Provenance: each value below was estimated by a machine-learned model emulating the named method, and none was calculated or measured. Some random noise has been added.

In surrogate DFT-r2SCAN, the solute segregation energy (energy with the dopant at its preferred interface site less that with it in the semiconductor) associated with manganese at an interstitial site placed at the Zr₅Ge₃ (Mn5Si3 type)-on-SiGe(001) interface (remark: an idealized interface) is about -3.1 eV.
[surrogate DFT-r2SCAN] The bulk-to-interface segregation energy for the P_Si substitutional defect at the junction of NbAl₃ and Si(111) (remark: an idealized interface) is about -1.33 eV.
Modelling a substitutional aluminum atom at the boundary between SiGe(110) and a film of NiGe (remark: an idealized interface) with surrogate DFT-r2SCAN, one finds that the segregation energy (minimum dopant energy over interface sites minus its energy within the semiconductor) is -1.0 eV.
In the case of the Ga_Si substitutional defect at the interface between TiSi₂ (C54) and SiGe(110) (remark: an idealized interface), the segregation energy per atom (most stable interface position minus a position inside the semiconductor) from surrogate DFT-r2SCAN is -0.32 eV.
In surrogate DFT-r2SCAN, the segregation energy associated with the niobium interstitial at the SiGe(001) face beneath a layer of Sr (remark: an idealized interface) is -1.1 eV.
The entry for gallium occupying one Ge site at the plane of contact between ZrNi₂Ga and Ge(110) (remark: an idealized interface) records the surrogate DFT-r2SCAN interface segregation energy (referenced to the dopant inside the semiconductor, negative if the best interface site attracts it) as about -0.5 eV.
For the PdSi/Si(110) interface with substitutional indium (remark: an idealized interface), surrogate DFT-r2SCAN gives the dopant segregation energy as -1.1 eV.
Within surrogate DFT-r2SCAN, the bulk-to-interface transfer energy (dopant energy at the best interface site minus that in the semiconductor) for Ga on SiGe(110) with interstitial sodium at the interface (remark: an idealized interface) comes to -1.65 eV.
Entry for a single oxygen interstitial at the Si(001) face beneath a layer of La (remark: an idealized interface): surrogate DFT-r2SCAN interfacial segregation energy = -2.61 eV.
For carbon on a host lattice site where Ta₅Si₃ meets Si(111) (remark: an idealized interface), we find the surrogate DFT-r2SCAN segregation energy (final minus initial energy as the dopant leaves the semiconductor interior for the best interface site) to be about -0.4 eV.
Result for the Cr_i defect at the plane of contact between NbAl₃ and Si(111) (remark: an idealized interface), surrogate DFT-r2SCAN level, interface segregation energy (lowest-energy interface site minus semiconductor bulk site): -2.21 eV.
The value we adopt for the surrogate DFT-r2SCAN segregation energy (final minus initial energy as the dopant leaves the semiconductor interior for the best interface site) of one tellurium atom in place of a host Si atom at the interface of Si(110) with an overlayer of Yb (fcc) (remark: an idealized interface) is about -2.29 eV.
The value we adopt for the surrogate DFT-r2SCAN dopant segregation energy (best interface site relative to the semiconductor interior, negative if the interface is preferred) of Ga on Ge(001) with substitutional sulfur at the interface (remark: an idealized interface) is -2.62 eV.
For silicon on a host lattice site at the interface between ScAs (rock salt) and Ge(001) (remark: an idealized interface), the segregation energy (energy change on moving the dopant from inside the semiconductor to its most stable interface site) at the surrogate DFT-r2SCAN level of theory is -0.2 eV.
The surrogate DFT-r2SCAN number for the best-site segregation energy (interface minus semiconductor interior) of the Mo₃Ge/SiGe(110) heterointerface hosting one boron atom in an interstitial position (remark: an idealized interface) is -3.9 eV.
